Surrogate-model predictions

surrogate r2SCAN+rVV10 run on Pm-3m LaAlO3(110) on Pnma NdRhO3(100) finished: work of separation W_sep = 3.2 J m-2
surrogate r2SCAN+rVV10 run on tetragonal BaSrTi2O6 (110) [perovskite (100)] with a hexagonal CuAlO2 (10-10) overlayer finished: work of separation W_sep = 1 J m-2
surrogate r2SCAN+rVV10 run on cubic YPt2 (111) with a rhombohedral B13C2 (0001) overlayer finished: work of separation W_sep = 5.1 J m-2
surrogate r2SCAN+rVV10 run on Pnma CaSnO3(100) on Fd-3m Si(100) finished: work of separation W_sep = 2.3 J m-2
surrogate r2SCAN+rVV10 run on Fm-3m LiBr(100) on R-3 ZnSnF6(01-12) finished: work of separation W_sep = 0.4 J m-2
surrogate r2SCAN+rVV10 run on cubic CsCl (110) with a monoclinic TiO (201) overlayer (remark: this method failed a lab check: work of separation) finished: work of separation W_sep = 0.7 J m-2
surrogate r2SCAN+rVV10 run on tetragonal NbIr (101) with a cubic Ir (111) overlayer finished: work of separation W_sep = 5.2 J m-2
surrogate r2SCAN+rVV10 run on R-3m PdCoO2(0001) on I4/mcm Nb5Si3(101) finished: work of separation W_sep = 5.3 J m-2
surrogate r2SCAN+rVV10 run on hexagonal Ta3AlC2 (0001) with a hexagonal Pr (0001) overlayer finished: work of separation W_sep = 3.3 J m-2
surrogate r2SCAN+rVV10 run on tetragonal BaHfN2 (001) with a tetragonal MoSi2 (001) overlayer (remark: this method failed a lab check: work of separation) finished: work of separation W_sep = 0.9 J m-2
surrogate r2SCAN+rVV10 run on cubic Co2MnSn (100) with a tetragonal V8N (110) overlayer finished: work of separation W_sep = 4.9 J m-2
surrogate r2SCAN+rVV10 run on cubic Pb (111) with a cubic MgAg (111) overlayer finished: work of separation W_sep = 1.5 J m-2
surrogate r2SCAN+rVV10 run on hexagonal BeO (0001)A with a hexagonal FeSn (0001) overlayer (remark: this method failed a lab check: work of separation) finished: work of separation W_sep = 2.8 J m-2
surrogate r2SCAN+rVV10 run on Tl (0001)/ZrO2 (001) (baddeleyite type) (remark: this method failed a lab check: a work of adhesion's change between two substrates) finished: work of separation W_sep = 0.5 J m-2
surrogate r2SCAN+rVV10 run on tetragonal Hf5Te4 (110) with a cubic YAg (110) overlayer finished: work of separation W_sep = 1.5 J m-2
surrogate r2SCAN+rVV10 run on Pm-3m SrTiO3(100) on P63/mmc Li3As(10-11) finished: work of separation W_sep = 1.5 J m-2